Properties predicted by machine learning for materials that may not exist:

Calculations on Ta4Ga2FePd7W3 in P1, no. 1 with ML-DFT (r2SCAN) yield a formation energy of -0.24 eV per atom.
With ML-r²SCAN+rVV10, we obtain for CsCuTiSeS2(11-1) surface in P2_1, no. 4 (from the bulk band edges) an ionization energy of 4.56 eV.
Calculations on IrZr2Te4 in C2/m, no. 12 with ML-r²SCAN+rVV10 yield a plasma frequency of 2.71 eV.
Calculations on a neutral missing O atom (Va_O) in VRhO4 in Pc, no. 7 (O-rich) with ML-DFT (r2SCAN) yield a formation energy of 2.82 eV.